Properties predicted by machine learning for known or invented materials (not calculations):

When C on P's site in Be2Si2As3P (C2) (in the growth that favours it most) is calculated with ML-r2SCAN with HSE06 band edges (remark: further charges may be stable), the formation energy at the VBM for charge state -1 is 2.3 eV.